Estimated by a model fitted to DFT

We ran ML-predicted DFT-HSE06 on a nearest-neighbor La_{B}–C_{As} pair in cubic BAs (F-43m, #216) and found that its binding energy (positive if they attract) (between neutral defects) is 1.19 eV.
When a nearest-neighbor Co_{i}–Zn_{Al} pair in AlN is calculated with ML-estimated DFT-HSE06, the binding energy (positive if they attract) (Fermi level at the valence band's top) is 1.13 eV.
When a complex of vanadium in an interstitial position and silicon substituting for lanthanum in rhombohedral AlLaO3 is calculated with ML-DFT-HSE06, the binding energy (positive if they attract) (between neutral defects) is 2.45 eV.
When a nearest-neighbor Ta_{Ga}–F_{N} pair in GaN is calculated with ML-predicted DFT-HSE06, the binding energy (positive if they attract) (between neutral defects) is 0.97 eV.
We ran ML-predicted DFT-HSE06 on a nearest-neighbor Sr_{Hf}–Ag_{Hf} pair in baddeleyite-type HfO2 and found that its binding energy (positive if they attract) (Ag_Hf(-1) + Sr_Hf(0) → Ag_Hf–Sr_Hf(-1)) is 1.32 eV.
We ran ML-DFT-HSE06 on In on Ga's site next to interstitial Fe in zinc-blende GaP (F-43m) and found that its binding energy (positive if they attract) (In_Ga(0) + Fe_i(+1) → In_Ga–Fe_i(+1)) is 0.04 eV.
When a nearest-neighbor Be_{Si}–Ag_{Si} pair in zircon-type ZrSiO4 is calculated with ML-predicted DFT-HSE06, the binding energy (positive if they attract) (Fermi level at the valence band's top) is 0.93 eV.
When a nearest-neighbor N_{i}–Cl_{O} pair in corundum (Al2O3) is calculated with ML-DFT-HSE06, the binding energy (positive if they attract) (between neutral defects) is 5.14 eV.
We ran estimated DFT-HSE06 on a nearest-neighbor F_{i}–Cr_{i} pair in 4H-SiC (P6_3mc, #186) and found that its binding energy (positive if they attract) (between neutral defects) is 3.51 eV.
We ran estimated DFT-HSE06 on a nearest-neighbor Fe_{Si}–Ag_{Si} pair in Si and found that its binding energy (positive if they attract) (Ag_Si(0) + Fe_Si(+1) → Ag_Si–Fe_Si(+1)) is 1.11 eV.
When a nearest-neighbor N_{i}–As_{O} pair in tetragonal SnO is calculated with ML-DFT-HSE06, the binding energy (positive if they attract) (As_O(-1) + N_i(+1) → As_O–N_i(0)) is 0.59 eV.
We ran ML-estimated DFT-HSE06 on a nearest-neighbor La_{Ga}–Ge_{Ga} pair in monoclinic Ga2O3 and found that its binding energy (positive if they attract) (Ge_Ga(+1) + La_Ga(+1) → Ge_Ga–La_Ga(+2)) is -0.14 eV.
We ran ML-predicted DFT-HSE06 on a nearest-neighbor S_{O}–Li_{Hf} pair in ZrHfO4 (Pc, #7) (an ordered alloy) and found that its binding energy (positive if they attract) (Fermi level at the conduction band's bottom) is 0.78 eV.
When a nearest-neighbor Zn_{Ti}–P_{Ti} pair in anatase TiO2 (I4_1/amd, #141) is calculated with ML-estimated DFT-HSE06, the binding energy (positive if they attract) (P_Ti(+1) + Zn_Ti(-2) → P_Ti–Zn_Ti(-1)) is 0.51 eV.
We ran ML-estimated DFT-HSE06 on a nearest-neighbor Fe_{Zn}–F_{S} pair in zinc blende ZnS (F-43m, #216) and found that its binding energy (positive if they attract) (between neutral defects) is 0.7 eV.
We ran ML-estimated DFT-HSE06 on As on Se's site next to N on Se's site in 2H-WSe2 (P63/mmc) and found that its binding energy (positive if they attract) (As_Se(-1) + N_Se(-1) → As_Se–N_Se(-2)) is -0.22 eV.